| compound | symmetry | functional | result |
|---|---|---|---|
| CrMgSrF7 | P2_1/c | ML-r²SCAN | mean sound speed 3.3 km/s |
| TiAg2Tl2Te4 | C222 | ML-r²SCAN+rVV10 shifted to the HSE06 gap | refractive index at long wavelengths 3.3 |